These calculated values have been blurred a little, so none is exact.

As for P migration by the interstitial mechanism in Sc2O3 (Ia-3, bixbyite, charge -1), the 3D migration barrier with approximate DFT-HSE06 comes out at 1.09 eV.
In approximate DFT-r2SCAN, the 3D migration barrier associated with Br migration by the interstitial mechanism in AlN (P63mc, wurtzite, charge +1) (remark: In r2SCAN another form that isn't compact lies up to 0.2 eV below the one that the barrier counts from) is 1.64 eV.
Result for the zinc–vacancy pair moving on the titanium sublattice in hcp titanium (P6_3/mmc), approximate DFT-r2SCAN level, (0 0 1) in-plane migration barrier: about 0.31 eV.
With approximate DFT-r2SCAN, the 3D migration barrier for interstitial fluorine (F_i) diffusion in nickel (Ni) is 1.3 eV.
Approximate DFT-HSE06 | the selenium–vacancy pair moving on the arsenic sublattice in ordered zinc-blende InGaAs2 (P-4m2, +2 charge state) (remark: The guest and the vacancy have formal charges of one sign, so they may repel, and be kept together only by the definition) | (0 0 1) in-plane migration barrier | about 2.21 eV
For the germanium–vacancy pair moving on the aluminum sublattice in θ-alumina (C2/m, -2 charge state), the barrier to migration in the [0 1 0] direction expected from approximate DFT-r2SCAN is 3.64 eV.
For interstitial ruthenium (Ru_i) diffusion in polar orthorhombic hafnium oxide (Pca2_1, +1 charge state, unpaired electrons: 1), we find the approximate DFT-r2SCAN barrier to migration in the [0 0 1] direction to be 2.2 eV.
Our approximate DFT-r2SCAN estimate of the barrier to migration in the [0 1 0] direction for interstitial chromium (Cr_i) diffusion in ordered crystalline IGZO (P2/m, +3 charge state, unpaired electrons: 3) (remark: r2SCAN's barrier changed by +0.41 eV from the smaller supercell to the larger, so it may not be converged in the cell's size) is 1.52 eV.
Evaluating the 3D migration barrier for the silicon–vacancy pair moving on the molybdenum sublattice in molybdenum (Mo) with approximate DFT-r2SCAN gives 0.75 eV.
For interstitial boron (B_i) diffusion in gallium nitride (GaN) (+3 charge state), the (0 0 1) in-plane migration barrier at the approximate DFT-r2SCAN level of theory is 1.44 eV.
The 3D migration barrier that approximate DFT-r2SCAN assigns to the titanium–vacancy pair moving on the zirconium sublattice in rock-salt zirconium nitride (Fm-3m) (remark: The lowest form has the vacancy as far from the guest as the definition allows, so they may repel, and be kept together only by the definition) is 3.8 eV.
System: interstitial chlorine (Cl_i) diffusion in gallium antimonide (GaSb) (-1 charge state); functional: approximate DFT-r2SCAN; 3D migration barrier: about 0.8 eV.
At the approximate DFT-HSE06 level, the (0 0 1) in-plane migration barrier for interstitial manganese (Mn_i) diffusion in rhombohedral yttrium oxyfluoride (R-3m, +3 charge state, unpaired electrons: 4) (remark: r2SCAN's barrier changed by +0.32 eV from the smaller supercell to the larger, so it may not be converged in the cell's size; In r2SCAN a form with the displaced host atom further from the guest, or the host further rearranged, lies up to 0.4 eV below the lowest compact form; In r2SCAN the search met a form with two or more host atoms on other elements' sites, 2.9 eV under the path's top; The r2SCAN search in 96 sites also met a path whose top is at only about 2.0 eV; The lowest form's or the saddle's largest moves, in the smaller cell and then in HSE06, add up to over 0.8 Å, so HSE06's value is less sure) is 2.92 eV.
The predicted 3D migration barrier for O migration by the interstitial mechanism in SiGe (F-43m, ordered zinc-blende, charge 0) (remark: The final single points moved r2SCAN's barrier by -0.16 eV, so it depends on the k-points, or on which electronic state a run finds), using approximate DFT-HSE06, is about 2.52 eV.
Applied to interstitial potassium (K_i) diffusion in ordered zinc-blende InGaAs2 (P-4m2, +1 charge state), approximate DFT-r2SCAN gives the 3D migration barrier as about 1.0 eV.
At the approximate DFT-r2SCAN level, the (0 0 1) in-plane migration barrier for the nickel–vacancy pair moving on the beryllium sublattice in wurtzite beryllium oxide (P6_3mc, -2 charge state, unpaired electrons: 2) is about 1.83 eV.
What does approximate DFT-HSE06 give for the 3D migration barrier of As migration by the interstitial mechanism in Y3Al5O12 (Ia-3d, garnet, charge -1) (remark: In r2SCAN a form with the displaced host atom further from the guest, or the host further rearranged, lies up to 0.4 eV below the lowest compact form; The lowest form's or the saddle's largest moves, in the smaller cell and then in HSE06, add up to over 0.8 Å, so HSE06's value is less sure)? about 0.47 eV.
The table lists the approximate DFT-r2SCAN (0 0 1) in-plane migration barrier for interstitial silicon (Si_i) diffusion in hexagonal boron nitride (P6_3/mmc, neutral, unpaired electrons: 2) as about 0.4 eV.
